{"compound": "GdNi2Sn", "space_group": "Fm-3m", "method": "ML-r2SCAN", "real permittivity ε′ at 633 nm": -2.4}
{"compound": "YAgRuO4", "space_group": "Cmmm", "method": "ML-r2SCAN with spin–orbit coupling", "spin-splitting parameter α of the conduction band [eV Å]": 0.0000}